Learned estimates of DFT results for known or invented materials (not first-principles results):

1. orthorhombic ordered Cd0.5Zn0.5Te (011) surface in Pmc21, orthorhombic, from the bulk band edges: ML-r2SCAN+rVV10 ionization energy 5.42 eV
2. rhombohedral Al2MgRuO6 (10-11) surface in R-3, rhombohedral, from the bulk band edges: ML-HSE06 hybrid DFT ionization energy 6.25 eV
3. tetragonal Ba3Tb2O6 (101) surface in P42/mnm, tetragonal, from the bulk band edges: ML-r2SCAN meta-GGA (remark: 4f levels left out) ionization energy 3.97 eV
4. monoclinic Sr3Ta4O13 (001) surface in C2/c, monoclinic, from the bulk band edges: ML-r2SCAN meta-GGA ionization energy 7.02 eV
5. monoclinic Ba2SrCaSe4 (111) surface in P2/m, monoclinic, from the bulk band edges: ML-r2SCAN+rVV10 ionization energy 4.60 eV
6. rhombohedral CdInPTe (11-20) surface in R3m, rhombohedral, from the bulk band edges: ML-HSE06 hybrid DFT ionization energy 5.43 eV
7. orthorhombic Er2SiO4S (001) surface in Cmce, orthorhombic, from the bulk band edges: ML-HSE06 hybrid DFT (remark: 4f levels left out) ionization energy 5.96 eV
8. InAsSe3 in P63mc, (11-20) surface, from the bulk band edges: ML-r2SCAN+rVV10 ionization energy 5.53 eV